Estimates from a network trained on simulations for materials that may not exist (not first-principles results)

With ML-r²SCAN+rVV10 with HSE06 band edges, we obtain for cubic strontium selenide (100) on cubic lanthanum aluminate (110) a conduction offset (film less substrate) of 0.30 eV.
With ML-r²SCAN+rVV10 with HSE06 band edges, we obtain for titanium dioxide (100) (P42/mnm) on cubic titanium(111) a conduction offset (film less substrate) of -0.72 eV.
Calculations on orthorhombic calcium stannate (100) on monoclinic barium dititanate (001) with ML-r²SCAN+rVV10 with HSE06 band edges yield a conduction offset (film less substrate) of -0.66 eV.
With ML-r²SCAN+rVV10 with HSE06 band edges, we obtain for orthorhombic molybdenum trioxide (100) on tetragonal magnesium germanium arsenide (101) a conduction offset (film less substrate) of -0.91 eV.
Calculations on P-6c2 BaTiSi3O9(0001) on I-42d CuGaSe2(101), fit 2 with ML-r²SCAN+rVV10 with HSE06 band edges yield a conduction offset (film less substrate) of 1.02 eV.
Calculations on cubic magnesium aluminate (110) on tetragonal BaCu2O2(001) with ML-r²SCAN+rVV10 with HSE06 band edges yield a conduction offset (film less substrate) of 2.33 eV.
With ML-r²SCAN+rVV10 with HSE06 band edges, we obtain for I-4 ZnGa2Te4(100) on Fm-3m LaN(100), fit 2 a conduction offset (film less substrate) of 0.37 eV.
Calculations on cubic ruthenium diselenide (100) on tetragonal magnesium fluoride (110) with ML-r²SCAN+rVV10 with HSE06 band edges yield a conduction offset (film less substrate) of -3.17 eV.
With ML-r²SCAN+rVV10 with HSE06 band edges, we obtain for rhombohedral gallium oxide (10-11) on cubic strontium titanate (100), fit 4 a conduction offset (film less substrate) of 0.36 eV.
Calculations on Pnnm In4Se3(010) on P63mc ZnO(11-20) with ML-r²SCAN+rVV10 with HSE06 band edges yield a conduction offset (film less substrate) of 0.25 eV.
Calculations on cubic K3OI(100) on trigonal barium antimonate (10-11) with ML-r²SCAN+rVV10 with HSE06 band edges yield a conduction offset (film less substrate) of 0.35 eV.
With ML-r²SCAN+rVV10 with HSE06 band edges, we obtain for cubic sodium telluride (111) on trigonal MgAl2C2(0001) a conduction offset (film less substrate) of -0.94 eV.
With ML-r²SCAN+rVV10 with HSE06 band edges, we obtain for tetragonal La2Pd2O5(100) on rhombohedral Sb2Te2Se(0001) a conduction offset (film less substrate) of 1.57 eV.
With ML-r²SCAN+rVV10 with HSE06 band edges, we obtain for P63mc ZnO(0001)A on Fm-3m SnTe(100) a conduction offset (film less substrate) of -0.42 eV.
Calculations on Pm-3m SrTiO3(110) on C2/m Zn2V2O7(110) with ML-r²SCAN+rVV10 with HSE06 band edges yield a conduction offset (film less substrate) of 0.34 eV.
With ML-r²SCAN+rVV10 with HSE06 band edges, we obtain for I4/mmm Ba2HfS4(001) on I4/mcm Ba3SiO5(001) a conduction offset (film less substrate) of -3.46 eV.
With ML-r²SCAN+rVV10 with HSE06 band edges, we obtain for I4/mmm Ba2ZnN2(101) on Pnma Sb2S3(100) a conduction offset (film less substrate) of 0.57 eV.
Calculations on monoclinic gallium oxide (100) on cubic zinc sulfide (110) with ML-r²SCAN+rVV10 with HSE06 band edges yield a conduction offset (film less substrate) of -0.85 eV.
Calculations on tetragonal zirconia(100) on cubic lithium fluoride (100) with ML-r²SCAN+rVV10 with HSE06 band edges yield a conduction offset (film less substrate) of -3.17 eV.
With ML-r²SCAN+rVV10 with HSE06 band edges, we obtain for tetragonal zinc diphosphide (001) on orthorhombic calcium manganite (010) a conduction offset (film less substrate) of 1.33 eV.
With ML-r²SCAN+rVV10 with HSE06 band edges, we obtain for cubic strontium telluride (100) on rhombohedral copper gallium oxide (11-20) a conduction offset (film less substrate) of 0.47 eV.
With ML-r²SCAN+rVV10 with HSE06 band edges, we obtain for P42/mnm MgF2(110) on Cc Cu2SiS3(010) a conduction offset (film less substrate) of 1.26 eV.
With ML-r²SCAN+rVV10 with HSE06 band edges, we obtain for cubic rubidium hydride (100) on orthorhombic CsS(101), fit 3 a conduction offset (film less substrate) of 1.00 eV.
With ML-r²SCAN+rVV10 with HSE06 band edges, we obtain for monoclinic lanthanum tantalate (100) on trigonal lanthanum oxysulfide (01-11) a conduction offset (film less substrate) of -0.42 eV.
With ML-r²SCAN+rVV10 with HSE06 band edges, we obtain for cubic potassium chloride (100) on tetragonal AlInAs2(100) [zincblende (110)] a conduction offset (film less substrate) of 1.78 eV.
Calculations on tetragonal calcium peroxide (001) on tetragonal Si3Ge(112) [diamond structure (110)] with ML-r²SCAN+rVV10 with HSE06 band edges yield a conduction offset (film less substrate) of 2.70 eV.
With ML-r²SCAN+rVV10 with HSE06 band edges, we obtain for P42/nmc ZrO2(100) on Cmc21 Gd3GaO6(110) (remark: 4f levels left out) a conduction offset (film less substrate) of 0.18 eV.
With ML-r²SCAN+rVV10 with HSE06 band edges, we obtain for cubic sodium chloride (100) on hexagonal aluminum nitride (10-10) a conduction offset (film less substrate) of -1.02 eV.
Calculations on cubic lanthanum nitride (100) on cubic holmium oxide (100) with ML-r²SCAN+rVV10 with HSE06 band edges (remark: 4f levels left out) yield a conduction offset (film less substrate) of -2.06 eV.
With ML-r²SCAN+rVV10 with HSE06 band edges, we obtain for cubic germanium telluride (110) on orthorhombic lead bromide (100) a conduction offset (film less substrate) of -0.39 eV.
With ML-r²SCAN+rVV10 with HSE06 band edges, we obtain for cubic zinc sulfide (110) on cubic ceria(111) a conduction offset (film less substrate) of 1.60 eV.
Calculations on hexagonal magnesium telluride (11-20) on tetragonal germanium dioxide (110) with ML-r²SCAN+rVV10 with HSE06 band edges yield a conduction offset (film less substrate) of 1.99 eV.